Within ML-r²SCAN, amorphous (ZrO2)0.718(Nb2O5)0.176(SiO2)0.106 (remark: a learned potential made the glass) is found to have a static dielectric constant of 21.1.
amorphous (Al2O3)0.667(SrO)0.246(La2O3)0.088 was studied in ML-r²SCAN (remark: a learned potential made the glass), where its static dielectric constant equals 10.6.
amorphous Sn65Zn17Ga10Ta8 oxide was studied in ML-r²SCAN (remark: a learned potential made the glass), where its static dielectric constant equals 14.9.
amorphous Hf0.57Ba0.29B0.14O1.017N0.415 was studied in ML-r²SCAN (remark: a learned potential made the glass), where its static dielectric constant equals 16.1.
Within ML-r²SCAN, amorphous (SiO2)0.6(BaO)0.25(TiO2)0.15 (remark: a learned potential made the glass) is found to have a static dielectric constant of 8.7.
Within ML-r²SCAN, amorphous (TiO2)0.824(Ta2O5)0.176 (remark: a learned potential made the glass) is found to have a static dielectric constant of 26.8.
Within ML-r²SCAN, amorphous (Al2O3)0.302(Ta2O5)0.286(HfO2)0.413 (remark: a learned potential made the glass) is found to have a static dielectric constant of 14.5.
amorphous Cu46Nb37Zr17 oxide was studied in ML-r²SCAN (remark: a learned potential made the glass), where its static dielectric constant equals 20.8.